Task: estimate the ML-DFT (r2SCAN) result for trigonal LaMgZn$_{2}$InRh (space group P31m, No. 157).
Answer: interband contribution to ε$_{2}$ at 0.75 eV 49.7

Q: What does ML-DFT (r2SCAN) give for tetragonal YSi$_{6}$Ga (space group P4/mmm, No. 123)?
A: The interband contribution to ε$_{2}$ at 0.75 eV is 31.5.

Task: estimate the ML-DFT (r2SCAN) result for Ca22La14ZnPb (space group R-3m).
Answer: interband contribution to ε$_{2}$ at 0.75 eV 49.7

Task: estimate the ML-DFT (r2SCAN) result for tetragonal Nb$_{4}$Ir$_{5}$In (space group P4/mmm, No. 123).
Answer: interband contribution to ε$_{2}$ at 0.75 eV 30.7

Task: estimate the ML-DFT (r2SCAN) result for Ba4Ca2Sn9 (space group P4/mmm).
Answer: interband contribution to ε$_{2}$ at 0.75 eV 40.0

Task: estimate the ML-DFT (r2SCAN) result for monoclinic CaAg$_{2}$Sb$_{2}$ (space group Cm, No. 8).
Answer: interband contribution to ε$_{2}$ at 0.75 eV 20.1

Task: estimate the ML-r²SCAN+rVV10 result for WHf4 (space group Pmna).
Answer: interband contribution to ε$_{2}$ at 0.75 eV 56

Q: What does ML-DFT (r2SCAN) give for Zn2AuCo (space group No. 123)?
A: The interband contribution to ε$_{2}$ at 0.75 eV is 32.5.

Task: estimate the ML-DFT (r2SCAN) result for monoclinic Sc$_{2}$Ru$_{2}$C$_{3}$ (space group C2/m, No. 12).
Answer: interband contribution to ε$_{2}$ at 0.75 eV 33.4

Q: What does ML-DFT (r2SCAN) give for LiTaNbSiAu2 (space group Cm)?
A: The interband contribution to ε$_{2}$ at 0.75 eV is 25.1.

Q: What does ML-DFT (r2SCAN) give for tetragonal YIr$_{2}$Cu (space group P4/mmm, No. 123)?
A: The interband contribution to ε$_{2}$ at 0.75 eV is 46.6.

Q: What does ML-DFT (r2SCAN) give for orthorhombic La$_{6}$GaGe$_{2}$ (space group Immm, No. 71)?
A: The interband contribution to ε$_{2}$ at 0.75 eV is 45.9.

Q: What does ML-DFT (r2SCAN) give for monoclinic Mg$_{7}$Sr$_{5}$ (space group C2/m, No. 12)?
A: The interband contribution to ε$_{2}$ at 0.75 eV is 51.

Q: What does ML-DFT (r2SCAN) give for La2IrTlPb2O2 (space group P-4m2)?
A: The interband contribution to ε$_{2}$ at 0.75 eV is 13.6.

Task: estimate the ML-DFT (r2SCAN) result for VZn3InSn3Pt3 (space group Cmcm).
Answer: interband contribution to ε$_{2}$ at 0.75 eV 47.3

Q: What does ML-DFT (r2SCAN) give for orthorhombic Y$_{8}$In$_{4}$Fe$_{3}$Pd$_{15}$ (space group Ama2, No. 40)?
A: The interband contribution to ε$_{2}$ at 0.75 eV is 53.

Q: What does ML-DFT (r2SCAN) give for NiIr6Ge14 (space group Im-3m)?
A: The interband contribution to ε$_{2}$ at 0.75 eV is 37.5.

Task: estimate the ML-DFT (r2SCAN) result for cubic TaB$_{12}$ (space group Fm$\bar{3}$m, No. 225).
Answer: interband contribution to ε$_{2}$ at 0.75 eV 14.2

Task: estimate the ML-DFT (r2SCAN) result for hexagonal Ta$_{12}$Ti$_{3}$N$_{19}$F$_{2}$ (space group P6/m, No. 175).
Answer: interband contribution to ε$_{2}$ at 0.75 eV 12.5

Task: estimate the ML-DFT (r2SCAN) result for tetragonal Pt$_{6}$Cu$_{2}$Si (space group P4$_{2}$/mnm, No. 136).
Answer: interband contribution to ε$_{2}$ at 0.75 eV 72

Task: estimate the ML-r²SCAN+rVV10 result for tetragonal BaRuSb (space group P4/nmm, No. 129).
Answer: interband contribution to ε$_{2}$ at 0.75 eV 11.8

Task: estimate the ML-DFT (r2SCAN) result for rhombohedral LiSc$_{3}$Se$_{4}$ (space group R$\bar{3}$m, No. 166).
Answer: interband contribution to ε$_{2}$ at 0.75 eV 6.7

Q: What does ML-DFT (r2SCAN) give for orthorhombic RuRhP$_{3}$ (space group Imm2, No. 44)?
A: The interband contribution to ε$_{2}$ at 0.75 eV is 11.7.

Q: What does ML-DFT (r2SCAN) give for monoclinic Ag$_{2}$Zn$_{3}$Al$_{2}$ (space group C2/m, No. 12)?
A: The interband contribution to ε$_{2}$ at 0.75 eV is 75.

Q: What does ML-DFT (r2SCAN) give for tetragonal BaAgPd$_{2}$In (space group I$\bar{4}$m2, No. 119)?
A: The interband contribution to ε$_{2}$ at 0.75 eV is 40.9.

Task: estimate the ML-DFT (r2SCAN) result for TiZr2C3 (space group C2/m).
Answer: interband contribution to ε$_{2}$ at 0.75 eV 31.5

Task: estimate the ML-DFT (r2SCAN) result for YbCa4Al8 (space group I4/mmm).
Answer: interband contribution to ε$_{2}$ at 0.75 eV 50.1

Q: What does ML-DFT (r2SCAN) give for monoclinic Y$_{2}$LaZrP$_{4}$ (space group P2/m, No. 10)?
A: The interband contribution to ε$_{2}$ at 0.75 eV is 1.59.

Q: What does ML-DFT (r2SCAN) give for HoTi2In4 (space group I4/mmm)?
A: The interband contribution to ε$_{2}$ at 0.75 eV is 32.4.

Task: estimate the ML-DFT (r2SCAN) result for tetragonal MgPdAs (space group I4/mmm, No. 139).
Answer: interband contribution to ε$_{2}$ at 0.75 eV 27.4

Task: estimate the ML-DFT (r2SCAN) result for monoclinic PtSnP (space group P2$_{1}$/c, No. 14).
Answer: interband contribution to ε$_{2}$ at 0.75 eV 8.4

Task: estimate the ML-DFT (r2SCAN) result for AgAu5Zn (space group P4/mmm).
Answer: interband contribution to ε$_{2}$ at 0.75 eV 44.6